Neural-network predictions for real and hypothetical materials

At the ML-r²SCAN+rVV10 level, La4O3 in R-3m shows an average sound velocity of 2.26 km s⁻¹.
According to ML-r2SCAN meta-GGA, VCuPdAu in P4mm has a Drude plasma energy (maximum over directions) of 4.18 eV.